# Predictions of a model fitted to DFT for possibly hypothetical materials (not first-principles results)

AlFeLi2O4 (#82) was studied in ML-DFT-r2SCAN, where its F_vib including zero-point energy at 1000 K equals -159 meV per atom.